Output of a DFT surrogate (not simulated directly):

Crystal & Space group & System & Functional & Electron affinity [eV] \\
\hline
tetragonal AgCuCdSiTe$_4$ (101) surface & I$\bar{4}$ & from the bulk band edges & ML-r2SCAN+rVV10 & 4.3 \\
monoclinic Na$_2$Y$_4$Ag$_4$Se$_9$ (sodium yttrium silver selenide) & C2/m & (31$\bar{1}$)-oriented surface, from the bulk band edges & ML-r2SCAN & 3.4 \\